{"compound": "Sr2NiO2F2", "space_group": "I4/mmm", "method": "ML-r2SCAN shifted to the HSE06 gap", "lowest photon energy with direct absorption coefficient α_dir ≥ 1 μm⁻¹ [eV]": 4.44}